Machine-learning estimates, not calculations

* P63/mmc Os(0001) on Cmcm Hf3AlN(001): ML-estimated r²SCAN+rVV10 work of interfacial separation 4.8 J/m²